Output of a DFT surrogate for materials that may not exist (not calculations).

Si0.375Ge0.625/In0.5625Ga0.4375As0.875Sb0.125 on GaSb(001) | ML-HSE06 + spin-orbit coupling (remark: this method failed a lab check) | valence-band edge of the first layer above that of the second layer 0.4 eV
junction between Cd0.375Mg0.625S0.0625Te0.9375 and Zn0.25Cd0.4375Mg0.3125Te, (001) orientation, at the in-plane lattice constant of CdTe | ML-HSE06 + spin-orbit coupling (remark: this method failed a lab check) | valence-band edge of the first layer above that of the second layer -0.2 eV
junction between Zn0.125Cd0.125Mg0.75S0.75Se0.25 and AlP0.1875As0.8125, (110) orientation, at the in-plane lattice constant of GaAs | ML-HSE06 + spin-orbit coupling (remark: this method failed a lab check) | valence-band edge of the first layer above that of the second layer -1.6 eV
junction between InP and AlAs, (001) orientation, at the in-plane lattice constant of GaSb | ML-HSE06 + spin-orbit coupling (remark: this method failed a lab check) | valence-band edge of the first layer above that of the second layer -0.1 eV
junction between In0.5Al0.1875Ga0.3125As and Ga0.8125Al0.1875As, (001) orientation, at the in-plane lattice constant of In0.125Al0.875Sb | ML-HSE06 + spin-orbit coupling (remark: this method failed a lab check) | valence-band edge of the first layer above that of the second layer -0.2 eV
junction between CdTe0.6875S0.3125 and Hg0.375Cd0.625Se0.5625Te0.4375, (110) orientation, at the in-plane lattice constant of CdTe | ML-HSE06 + spin-orbit coupling (remark: this method failed a lab check) | valence-band edge of the first layer above that of the second layer -0.1 eV
junction between InP0.875As0.125 and Al0.6875In0.3125As, (001) orientation, at the in-plane lattice constant of GaAs | ML-HSE06 + spin-orbit coupling (remark: this method failed a lab check) | valence-band edge of the first layer above that of the second layer 0.0 eV
junction between Ga0.875Al0.125As and GaP, (110) orientation, at the in-plane lattice constant of GaP | ML-HSE06 + spin-orbit coupling (remark: this method failed a lab check) | valence-band edge of the first layer above that of the second layer 0.7 eV
Si0.4375Ge0.5Sn0.0625/Si0.125Ge0.875 on Ge(110) | ML-HSE06 + spin-orbit coupling (remark: this method failed a lab check) | valence-band edge of the first layer above that of the second layer -0.2 eV
GaAs/Ga0.1875Al0.8125Sb on GaAs(001) | ML-HSE06 + spin-orbit coupling (remark: this method failed a lab check) | valence-band edge of the first layer above that of the second layer -0.8 eV
junction between In0.75Al0.125Ga0.125P and Zn0.375Mg0.625S0.4375Se0.5625, (001) orientation, at the in-plane lattice constant of GaAs | ML-HSE06 + spin-orbit coupling (remark: this method failed a lab check) | valence-band edge of the first layer above that of the second layer 1.2 eV
junction between GaN and In0.0625Al0.625Ga0.3125N, (0001) orientation, at the in-plane lattice constant of Al0.9375Ga0.0625N | ML-HSE06 + spin-orbit coupling (remark: this method failed a lab check) | valence-band edge of the first layer above that of the second layer 0.4 eV
junction between Sn0.0625Ge0.9375 and Mg0.4375Zn0.5625Se, (110) orientation, at the in-plane lattice constant of GaAs | ML-HSE06 + spin-orbit coupling (remark: this method failed a lab check) | valence-band edge of the first layer above that of the second layer 2.0 eV
junction between Ge0.6875Si0.3125 and Hg0.5Zn0.5S0.875Se0.125, (001) orientation, at the in-plane lattice constant of Si0.96875Sn0.03125 | ML-HSE06 + spin-orbit coupling (remark: this method failed a lab check) | valence-band edge of the first layer above that of the second layer 1.1 eV
junction between Al0.9375In0.0625As and Mg0.125Zn0.875Se, (110) orientation, at the in-plane lattice constant of Ge | ML-HSE06 + spin-orbit coupling (remark: this method failed a lab check) | valence-band edge of the first layer above that of the second layer 0.7 eV
In0.5Al0.5As/Ge on InP(001) | ML-HSE06 + spin-orbit coupling (remark: this method failed a lab check) | valence-band edge of the first layer above that of the second layer -0.9 eV
Si0.09375Ge0.90625/MgS on Si0.71875Ge0.28125(001) | ML-HSE06 + spin-orbit coupling (remark: this method failed a lab check) | valence-band edge of the first layer above that of the second layer 2.5 eV
junction between Ga0.9375In0.0625Sb and Ga0.875Al0.125Sb, (001) orientation, at the in-plane lattice constant of GaSb | ML-HSE06 + spin-orbit coupling (remark: this method failed a lab check) | valence-band edge of the first layer above that of the second layer 0.1 eV
junction between GaP0.0625As0.9375 and AlP, (001) orientation, at the in-plane lattice constant of GaP | ML-HSE06 + spin-orbit coupling (remark: this method failed a lab check) | valence-band edge of the first layer above that of the second layer 1.3 eV
junction between Ga0.0625Al0.9375P and Ga0.75Al0.25As, (001) orientation, at the in-plane lattice constant of GaAs | ML-HSE06 + spin-orbit coupling (remark: this method failed a lab check) | valence-band edge of the first layer above that of the second layer -0.7 eV
junction between Al0.1875In0.8125As and In0.875Al0.125As0.5625Sb0.4375, (001) orientation, at the in-plane lattice constant of InP | ML-HSE06 + spin-orbit coupling (remark: this method failed a lab check) | valence-band edge of the first layer above that of the second layer -0.6 eV
junction between AlP0.9375As0.0625 and Ga0.4375In0.5625As, (001) orientation, at the in-plane lattice constant of Al0.375Ga0.625P | ML-HSE06 + spin-orbit coupling (remark: this method failed a lab check) | valence-band edge of the first layer above that of the second layer -1.4 eV
junction between Hg0.4375Zn0.1875Mg0.375S and Mg0.9375Hg0.0625S, (001) orientation, at the in-plane lattice constant of Al0.3125Ga0.6875P | ML-HSE06 + spin-orbit coupling (remark: this method failed a lab check) | valence-band edge of the first layer above that of the second layer 0.8 eV
junction between Ge0.5Si0.5 and Ge0.78125Si0.21875, (110) orientation, at the in-plane lattice constant of GaAs | ML-HSE06 + spin-orbit coupling (remark: this method failed a lab check) | valence-band edge of the first layer above that of the second layer -0.2 eV